Machine-learning estimates for real and hypothetical materials (not first-principles results)

ML-DFT (r2SCAN) run on Ni2Au in C2/c, (11-2) surface finished: OOH adsorption energy (r2SCAN) = 3.44 eV
ML-HSE06 + spin-orbit coupling run on HgSe–MgSe0.6875S0.3125 heterointerface (substrate: AlSb(001)) (remark: this method failed a lab check) finished: valence-band edge of the first layer above that of the second layer = 1.16 eV
ML-r²SCAN+U run on O14P3Ti2V in R-3 finished: valence-band hole effective mass = 5.8 m_e
ML-r²SCAN+rVV10 run on trigonal CaMg2N2(0001) deposited on cubic HfB12(111) (remark: this method failed a lab check) finished: work of separation per unit area = 2.38 J/m^2
ML-r²SCAN+rVV10 run on Pd(111) on Co-ended CoSi(111) (FeSi structure) (remark: this method failed a lab check) finished: interface separation energy = 3.85 J/m^2
ML-r²SCAN+U run on Ag2O9V4 in P42/m (remark: without LO-TO splitting) finished: highest Γ-point phonon frequency = 964 cm-1
an ML model of a dielectric-dependent hybrid + spin-orbit coupling run on Sr0.5Pb0.5SnO3/LaSc0.5Lu0.5O3 on Ba0.5Pb0.5Sn0.5Ti0.5O3(001) (remark: this method failed a lab check) finished: conduction-band edge of the second layer above that of the first layer = 2.96 eV
ML-hybrid DFT (HSE06) run on BaLa2O4 in Fd-3m, (100) facet, from the bulk band edges finished: E_vac − E_VBM = 4.86 eV
ML-DFT (r2SCAN) run on fcc germanium, (100) facet finished: surface formation energy = 0.85 J/m^2
ML-r²SCAN+rVV10 with HSE06 band edges run on rhombohedral ScCl3(0001) covered by TiO2(100) (P42/mnm) finished: valence-band edge of the film above that of the substrate = 0.43 eV
ML-DFT (r2SCAN) run on amorphous SiO2/HfO2 stack with a layer of protactinium oxide at a cation areal density of 10.9×10¹⁴ cm⁻² (remark: a learned potential made the glass; this method failed a lab check; the HfO2 is largely crystalline) finished: gate threshold voltage shift = -0.213 V
ML-DFT (r2SCAN) run on Cu3Co3Te2O16 in P1, (100) surface, from the bulk band edges finished: E_vac − E_VBM = 7.11 eV
ML-r²SCAN+rVV10 run on Bi2SSe2 in Immm, temperature: 300 finished: isotropic average of the lattice thermal conductivity tensor at 300 K without isotopic disorder (phonon Boltzmann equation, r2SCAN meta-GGA) = 1.78 W/m·K
ML-r²SCAN+rVV10 run on Hf4Te9 in R-3m, (10-14) facet finished: work function Φ = 4.97 eV
ML-r²SCAN+U run on Ba2CrO6W in I4/mmm, at a temperature of 300 K finished: lattice thermal conductivity without isotope scattering = 5.5 W/m·K
ML-DFT (r2SCAN) run on Au3Cu contact to AlP(001) finished: specific interfacial energy = 0.59 J/m^2